orthorhombic OsAs2(010) on top of cubic V3Sn(111) by ML-r2SCAN+rVV10 (remark: this method failed a lab check) -> work of separation 3.74 J/m²
tetragonal Ba2CaWO6(112) on top of tetragonal BaTiO3(110) by ML-r2SCAN+rVV10 (remark: this method failed a lab check) -> work of separation 2.48 J/m²
hexagonal MnSb(10-10) on top of orthorhombic IrGe(001) by ML-r2SCAN+rVV10 (remark: this method failed a lab check) -> work of separation 1.78 J/m²
tetragonal MoB(001) on top of cubic LiZn(110), coincidence cell 2 by ML-r2SCAN+rVV10 (remark: this method failed a lab check) -> work of separation 2.57 J/m²
hexagonal MnTe(11-20) on top of hexagonal MgMoN2(10-10) by ML-r2SCAN+rVV10 (remark: this method failed a lab check) -> work of separation 0.99 J/m²
tetragonal SrCu2O2(100) on top of rhombohedral ZnSnF6(01-12) by ML-r2SCAN+rVV10 (remark: this method failed a lab check) -> work of separation 0.63 J/m²
tetragonal NbP(001) on top of cubic LiBr(110) by ML-r2SCAN+rVV10 (remark: this method failed a lab check) -> work of separation 0.97 J/m²
cubic ZnSe(110) on top of SnSe(010) [Cmcm] by ML-r2SCAN+rVV10 (remark: this method failed a lab check) -> work of separation 0.30 J/m²
cubic CaO(100) on top of orthorhombic FeB(110) by ML-r2SCAN+rVV10 (remark: this method failed a lab check) -> work of separation 1.24 J/m²
P4/nmm HfSiS(001) on P21/m ZrSe3(001) by ML-r2SCAN+rVV10 (remark: this method failed a lab check) -> work of separation 0.29 J/m²
P42/mnm RuO2(110) on Pna21 BiInO3(100) by ML-r2SCAN+rVV10 (remark: this method failed a lab check) -> work of separation 1.82 J/m²
cubic PdCu3(100) on top of cubic BN(100) by ML-r2SCAN+rVV10 (remark: this method failed a lab check) -> work of separation 2.59 J/m²
P42/mnm CoF2(101) on I41/amd ZrSiO4(100) by ML-r2SCAN+rVV10 (remark: this method failed a lab check) -> work of separation 1.54 J/m²
I4/mmm Ba2PbO4(001) on Fd-3m CoAl2O4(100) by ML-r2SCAN+rVV10 (remark: this method failed a lab check) -> work of separation 1.83 J/m²
hexagonal Hf(0001) on top of monoclinic NdNbO4(22-1), coincidence cell 2 by ML-r2SCAN+rVV10 (remark: this method failed a lab check) -> work of separation 2.41 J/m²
cubic Sr3SnO(110) on top of cubic Si(111) by ML-r2SCAN+rVV10 (remark: this method failed a lab check) -> work of separation 1.55 J/m²
InSe(0001) [P-6m2] on top of cubic AlSb(110) by ML-r2SCAN+rVV10 (remark: this method failed a lab check) -> work of separation 0.17 J/m²
Fd-3m C(111) on R-3m UO2F2(0001) by ML-r2SCAN+rVV10 (remark: this method failed a lab check) -> work of separation 0.62 J/m²
Pmmn CuTe(001) on P63mc AlN(10-10) by ML-r2SCAN+rVV10 (remark: this method failed a lab check) -> work of separation 0.45 J/m²
TaN(10-11) [P-62m] on top of tetragonal TiAl3(112) by ML-r2SCAN+rVV10 (remark: this method failed a lab check) -> work of separation 3.01 J/m²
P213 PtAl(111) on Fm-3m MgS(100) by ML-r2SCAN+rVV10 (remark: this method failed a lab check) -> work of separation 1.26 J/m²
cubic PaN(100) on top of cubic Cu(111), coincidence cell 4 by ML-r2SCAN+rVV10 (remark: this method failed a lab check) -> work of separation 2.53 J/m²
P-3m1 SrMg2As2(10-11) on P21/m Pt6Si5(001) by ML-r2SCAN+rVV10 (remark: this method failed a lab check) -> work of separation 1.61 J/m²
cubic Al(110) on top of trigonal MgAl2C2(10-11) by ML-r2SCAN+rVV10 (remark: this method failed a lab check) -> work of separation 1.29 J/m²